Surrogate-model predictions

compound; theory; remark; W_sep [J m-2]
YB4 (100)/orthorhombic BaTiO3 (010) interface; ML-r²SCAN+rVV10; this method failed a lab check: work of separation; 1.13
LaCu2 (10-11)/LiI (100) interface; ML-r²SCAN+rVV10; this method failed a lab check: work of separation; 0.56
PtGe (001)/ZrGe (001) interface; ML-r²SCAN+rVV10; -; 2.08
P63/mmc Tc(0001) on P63mc ZnS(0001)A; ML-r²SCAN+rVV10; this method failed a lab check: work of separation; 1.94
Ir (111)/LiF (110) stack; ML-r²SCAN+rVV10; this method failed a lab check: a work of adhesion's change between two substrates; 0.63
Th (111)/YbHg (100) interface; ML-r²SCAN+rVV10; -; 2.11
Cmcm BaPd(010) on I41/amd LuPO4(110); ML-r²SCAN+rVV10; this method failed a lab check: work of separation; 0.65
CoAl (110)/RuB2 (100) interface; ML-r²SCAN+rVV10; -; 4.39
P4/mmm FePt(001) on Fd-3m LaRu2(100); ML-r²SCAN+rVV10; -; 4.21
F-43m InSb(110) on R-3m RbHoSe2(10-14); ML-r²SCAN+rVV10; -; 0.39
Ti2GaC (0001)/TaAs (101) interface; ML-r²SCAN+rVV10; -; 3.98
Zn (0001)/RhSi (001) stack; ML-r²SCAN+rVV10; this method has passed no lab check, and failed one on pairs that react; 1.82
AlGaAs2 (112) [zincblende (110)]/Bi2S3 (100) interface; ML-r²SCAN+rVV10; -; 0.49
Sr3SnO (110)/ScAlO3 (001) interface; ML-r²SCAN+rVV10; this method failed a lab check: work of separation; 0.96
Na (100)/CdAs2O6 (10-10) interface; ML-r²SCAN+rVV10; this method failed a lab check: work of separation; 1.92
TaO2 (110)/TaRu (101) interface; ML-r²SCAN+rVV10; -; 2.43